Calculated results with some random noise added

approximate HSE06 gives a complex of aluminum on the silicon site and interstitial oxygen in 4H-SiC a transition level above valence band (+1/0) of 0.2 eV.
approximate HSE06 gives the nearest-neighbour pair of As occupying one Si site and the Si_i defect in diamond cubic Si [Fd-3m] (remark: As_Si–Si_i(0) has rearranged away from the named sites) a +1/0 charge-state transition energy above the VBM of 0.74 eV.
approximate HSE06 predicts that Y on the Hf site in polar orthorhombic HfO2 (remark: the host may rearrange around Y_Hf(+1)) has a transition level above valence band (+1/0) of 0.57 eV.
approximate HSE06 predicts that the 1NN complex of the F-on-O substitution with a single Hf atom replacing Al in sapphire (Al2O3) has a +2/+1 level, VBM-referenced of 6.44 eV.
approximate HSE06 gives Al at a C site in diamond a 0/-1 thermodynamic level (from VBM) of 1.58 eV.
approximate HSE06 predicts that yttrium in place of one germanium atom beside aluminum replacing a germanium atom in quartz-type GeO2 (remark: Al_Ge–Y_Ge can rearrange into a lower defect; the host may rearrange around Al_Ge–Y_Ge(+2)) has a transition level above valence band (+2/0) of 0.22 eV.
approximate HSE06 predicts that Hf on Ga's site next to N on O's site in β-Ga2O3 [C2/m] has a +2/+1 level, VBM-referenced of 0.86 eV.
approximate HSE06 gives a complex of a single B atom replacing Ga and the B_Ga substitutional defect at nearest-neighbour separation in wurtzite GaN a transition level for +1/0 relative to the VBM of 1.11 eV.
approximate HSE06 predicts that Al on B's site next to B on N's site in hexagonal BN has a ε(0/-1) referenced to the valence band edge of 3.17 eV.
approximate HSE06 predicts that the La_Zr-La_Zr pair in HfZrO4 [Pc] (an ordered alloy) (remark: La_Zr–La_Zr(+1) has rearranged away from the named sites; the host may rearrange around La_Zr–La_Zr(+1); a lower state of La_Zr–La_Zr(+1) may be missing; La_Zr–La_Zr(0) has rearranged away from the named sites; the host may rearrange around La_Zr–La_Zr(0)) has a location of ε(+1/0) above the valence band edge of 0.14 eV.
approximate HSE06 predicts that the N monovacancy next to interstitial H in wurtzite AlN (remark: at or just beyond a band edge in HSE06) has an energy of the -2/-3 transition above the valence band top of 6.45 eV.
approximate HSE06 predicts that a V_O vacancy next to a H_i interstitial in hafnon, HfSiO4 (remark: the atom fills the vacancy) has a ε(+3/+1) referenced to the valence band edge of 2.32 eV.